Estimates for ideal, clean interfaces

| compound | method | remark | work of separation [J/m2] |
|---|---|---|---|
| hexagonal LaCu$_{2}$ (0001)/cubic SrCl$_{2}$ (111) junction | ML-predicted r2SCAN+rVV10 | this method failed a lab check: work of separation | 0.36 |
| MAX-phase Ti$_{2}$GaN (0001)/CsCl-type TmTl (111) junction | ML-predicted r2SCAN+rVV10 | - | 2.96 |
| C2/m Pt3Si(10-1) on P42/mnm IrO2(100) | ML-predicted r2SCAN+rVV10 | - | 2.59 |
| Cmcm Pd3S(001) on Pnma MoO3(100) | ML-predicted r2SCAN+rVV10 | this method failed a lab check: work of separation | 0.98 |
| cubic Ir$_{3}$Ge$_{7}$ (100)/fcc Ag (100) junction | ML-predicted r2SCAN+rVV10 | - | 1.92 |
| tetragonal CoPt (100)/rhombohedral KNdS$_{2}$ (10-14) junction | ML-predicted r2SCAN+rVV10 | this method failed a lab check: work of separation | 1.64 |
| D0a TaNi$_{3}$ (001)/rock-salt HoAs (100) junction | ML-predicted r2SCAN+rVV10 | - | 2.47 |
| P-6m2 MoC(10-10) on Pnma YF3(010) | ML-predicted r2SCAN+rVV10 | this method failed a lab check: work of separation | 0.3 |